Please note that all values here are machine-learned estimates of the indicated method's results, not actual calculations or measurements. Some random noise has been added.

With exchange and correlation described by ML-r2SCAN, the segregation energy (minimum dopant energy over interface sites minus its energy within the semiconductor) for a single Ta interstitial at the interface that Si(110) forms with CaGe (CrB type) (remark: an idealized interface) is about -0.9 eV.
This section concerns an extra Ag atom between lattice sites sitting between the Y3Si5 film and the SiGe(001) surface (remark: an idealized interface), whose interface segregation energy (referenced to the dopant inside the semiconductor, negative if the best interface site attracts it) in ML-r2SCAN is about -2.6 eV.
The entry for interstitial vanadium attached to a vacancy decorated with four Te on adjacent substitutional sites in germanium records the ML-HSE06 trapping energy (energy released when the neutral cluster binds one more neutral interstitial) as 1.2 eV.
Q: What is the ML-HSE06 pair binding energy (neutral charge states, negative if unbound) for Si substituting for O adjacent to an extra Zn atom between lattice sites in In2O3 (Ia-3)? A: 1.8 eV.
For a system consisting of Li(110) on ζ-Fe2N-type Mo2C(111) with C at a coverage of 3/4 ML where the two meet (remark: not checked against measurements), the ML-r2SCAN relaxed film-substrate work of separation is about 2.22 J/m2.
The ML-HSE06 functional places the binding energy for a single Fe atom replacing Ge paired with one Au atom in an interstitial position at nearest-neighbour distance in SiGe (remark: all defects neutral) at 1.22 eV.
Method: ML-r2SCAN+rVV10; property: relaxed work of separation; structure: the Cd(0001)/Mo-ended SrMoO3(001) (cubic perovskite structure) interface with 11.7 N atoms per square nanometre (remark: this method has passed no lab check, and failed one on pairs that react); value: 0.37 J/m².
Going by ML-r2SCAN, the energy of segregation (dopant at the optimal interface site minus dopant in the semiconductor) for interstitial Al where W (bcc) meets Si(001) (remark: an idealized interface) should be about -2.5 eV.
Using ML-HSE06, we find that the pair binding energy for a single Hf atom replacing Ge and interstitial Cr in adjacent positions in the SiGe (F-43m) lattice (remark: all defects neutral) is about 1.1 eV.
Within ML-r2SCAN+rVV10, the work of separation for the Ni(001)/rutile-type RuO2(110) boundary decorated with 12.8 atoms/nm² of Al (remark: this method has passed no lab check, and failed one on pairs that react) comes to 4.1 J/m².
For rock salt-type SrO(110) coated with Ir(111), with B at a dose of 7.1e14 cm^-2 at the boundary (remark: not checked against measurements), ML-r2SCAN gives the relaxed separation energy per unit area as 3.2 J/m2.
What does ML-HSE06 give for the neutral-state binding energy of the Ru-on-Ge substitution and Mo occupying one Ge site side by side in germanium? 1.3 eV.
Based on ML-r2SCAN, the segregation energy per dopant atom for the F interstitial placed at the TiSi (FeB type)-on-SiGe(110) interface (remark: an idealized interface) is estimated at -1.40 eV.
Question: For a film of Nb(110) on tetragonal zirconia-type ZrO2(101) with F at an areal density of 4.4 nm^-2 at the interface (remark: this method failed a lab check: a work of adhesion's change between two substrates), what is the work of separation in ML-r2SCAN+rVV10? Answer: 1.2 J/m².
When a single F interstitial and the Ni-on-B substitution side by side in zinc-blende BAs (remark: all defects neutral) is treated with ML-HSE06, the pairwise binding energy is about 1.1 eV.
Result for the Be2NV complex in silicon (remark: all defects neutral), ML-HSE06 level, total vacancy-dopant binding energy: about 5.1 eV.
In ML-HSE06, the binding energy (neutral pair relative to its separate neutral parts, positive if bound) associated with Sr at a site normally held by In paired with P on the Ga sublattice at nearest-neighbour distance in InGaAs2 (P-4m2) is about 1.3 eV.
